Sr<sub>3</sub>Ga<sub>3</sub>SbSi<sub>2</sub>O<sub>14</sub> [P321] | ML-DFT-r2SCAN | phonon zero-point energy E<sub>ZP</sub>: 74.4 meV per atom